Values estimated by a neural network for known or invented materials (not calculations)

When Nb₃V₅O₂₀ (P4) is calculated with ML-r2SCAN, the clamped-ion permittivity ε∞ computed with the r2SCAN functional is 5.36.
When KRbH₄I₃Cl₃ (C2/c) is calculated with ML-r2SCAN, the high-frequency dielectric constant is 2.81.
When N₂O (R3m) is calculated with ML-HSE06+D3, the high-frequency dielectric constant is 2.16.
We ran ML-r2SCAN on GdSc3O6 (P212121) and found that its high-frequency dielectric constant is 4.45.
We ran ML-HSE06, on the structure from r2SCAN on YGaTeS₃ (I-4) and found that its high-frequency dielectric constant is 7.74.
When Na3UF7 (Cm) is calculated with ML-r2SCAN+U and HSE06, the high-frequency dielectric constant is 2.06.
When Mn2TiO6 (P-31m) is calculated with ML-HSE06, on the structure from r2SCAN+U, the high-frequency dielectric constant is 7.54.
When LiFeTe₂ (Pc) is calculated with ML-HSEsol, the high-frequency dielectric constant is 7.43.
When SrMoO₃ (Ibam) is calculated with ML-HSE06, the high-frequency dielectric constant is 7.17.
When BaCaPdF₆ (Aea2) is calculated with ML-HSE06, the high-frequency dielectric constant is 2.32.
When Ba₃ZnGe₂O₈ (P-3m1) is calculated with ML-HSE06, the high-frequency dielectric constant is 3.45.
We ran ML-HSE06 on Ba₃Mg₂InIBr₄O₄ (P-1) and found that its high-frequency dielectric constant is 3.59.
When Mg₂CdP₂ (I-42d) is calculated with ML-HSE06, the high-frequency dielectric constant is 7.93.
When KNaSn₂F₆ (R3) is calculated with ML-r2SCAN and HSE06, the high-frequency dielectric constant is 2.47.
When Na₂Ra₃HgAs₂S₂ (P-3m1) is calculated with ML-r2SCAN, the clamped-ion permittivity ε∞ computed with the r2SCAN functional is 6.25.
We ran ML-r2SCAN on TlMn₂(LaO₃)Br₂ (R32) and found that its high-frequency dielectric constant is 4.33.